Estimated by a model fitted to DFT

We ran ML-predicted HSE on Se_i migration in β-gallium(III) oxide (2+ charge state) and found that its migration barrier is 0.64 eV.

We ran ML-r²SCAN on C_i migration in ZnTe (zinc telluride) (2- charge state) and found that its migration barrier is 0.78 eV.

We ran surrogate r²SCAN on Ta_i migration in bixbyite indium(III) oxide (1+ charge state) and found that its migration barrier is 1.82 eV.

When S migration by the vacancy mechanism in SiO2 [P3221] (α-quartz, on O's site, paired with a vacancy of O, charge -2) is calculated with ML-estimated HSE, the migration barrier is 5.22 eV.

We ran ML-estimated HSE on zinc-vacancy-assisted migration of zinc-site indium in ZnO (zinc(II) oxide) (1- charge state) and found that its migration barrier is 1.27 eV.

When He migration by the interstitial mechanism in AlAs [F-43m] (zinc-blende, charge 0) is calculated with ML-r²SCAN, the migration barrier is 0.93 eV.

When B_i migration in β-silicon nitride (3+ charge state) is calculated with estimated r²SCAN, the migration barrier is 0.65 eV.

When Sb_i migration in monoclinic zirconium dioxide (1+ charge state) is calculated with estimated HSE, the migration barrier is 2.26 eV.

When cobalt-vacancy-assisted migration of cobalt-site strontium in fluorite-type cobalt disilicide is calculated with ML-r²SCAN, the migration barrier is 2.88 eV.

When S_i migration in rhombohedral lithium tantalate (2+ charge state) is calculated with ML-estimated r²SCAN, the migration barrier is 1.17 eV.

When Zr migration by the interstitial mechanism in BAs [F-43m] (zinc-blende, charge +1) is calculated with surrogate r²SCAN, the migration barrier is 2.87 eV.

When Re_i migration in Ge (germanium) (1+ charge state) is calculated with ML-estimated r²SCAN, the migration barrier is 1.06 eV.

We ran estimated r²SCAN on Ta migration by the interstitial mechanism in GaP [F-43m] (zinc-blende, charge +3) and found that its migration barrier is 1.77 eV.

When arsenic-vacancy-assisted migration of arsenic-site sulfur in GaAs (gallium(III) arsenide) (neutral charge state) is calculated with ML-HSE, the migration barrier is 2.71 eV.

When titanium-vacancy-assisted migration of titanium-site iron in anatase titania (neutral charge state) is calculated with ML-r²SCAN, the migration barrier is 2.42 eV.

When Fe_i migration in cuprite copper(I) oxide (1+ charge state) is calculated with estimated r²SCAN, the migration barrier is 0.45 eV.

We ran ML-HSE on Ni_i migration in 4H-silicon carbide (2+ charge state) and found that its migration barrier is 2.33 eV.

We ran ML-r²SCAN on Mo migration by the vacancy mechanism in GaSb [F-43m] (zinc-blende, on Ga's site, paired with a vacancy of Ga, charge -2) and found that its migration barrier is 1.79 eV.

We ran ML-r²SCAN on aluminum-vacancy-assisted migration of aluminum-site rhenium in corundum aluminum oxide (4- charge state) and found that its migration barrier is 2.66 eV.

We ran ML-estimated r²SCAN on Lu migration by the interstitial mechanism in HfO2 [Pca21] (polar orthorhombic, charge +3) and found that its migration barrier is 2.52 eV.

We ran ML-predicted r²SCAN on Bi_i migration in zinc-blende ZnS (1- charge state) and found that its migration barrier is 0.84 eV.

When Cu migration by the interstitial mechanism in Si2N2O [Cmc21] (orthorhombic, charge +2) is calculated with ML-estimated r²SCAN, the migration barrier is 0.45 eV.

When tantalum-vacancy-assisted migration of tantalum-site sodium in bcc tantalum metal is calculated with ML-r²SCAN, the migration barrier is 1.03 eV.

We ran surrogate r²SCAN on silicon-vacancy-assisted migration of silicon-site zinc in orthorhombic nickel monosilicide and found that its migration barrier is 1.78 eV.

We ran estimated HSE on Al_i migration in InP (indium(III) phosphide) (1+ charge state) and found that its migration barrier is 1.2 eV.

We ran surrogate HSE on Zr_i migration in CdTe (cadmium telluride) (neutral charge state) and found that its migration barrier is 1.11 eV.

We ran ML-r²SCAN on oxygen-vacancy-assisted migration of oxygen-site arsenic in tetragonal stannous oxide (1- charge state) and found that its migration barrier is 2.2 eV.

When C_i migration in bixbyite scandia (neutral charge state) is calculated with surrogate r²SCAN, the migration barrier is 1.98 eV.

When Br migration by the interstitial mechanism in MoS2 [P63/mmc] (bulk 2H, charge +3) is calculated with estimated HSE, the migration barrier is 1.58 eV.

When beryllium-vacancy-assisted migration of beryllium-site molybdenum in wurtzite beryllia (neutral charge state) is calculated with ML-estimated HSE, the migration barrier is 2.68 eV.

We ran ML-predicted r²SCAN on Mo_i migration in rutile stannic oxide (6+ charge state) and found that its migration barrier is 1.34 eV.

We ran estimated r²SCAN on iridium-vacancy-assisted migration of iridium-site gallium in Ir (iridium) and found that its migration barrier is 2.37 eV.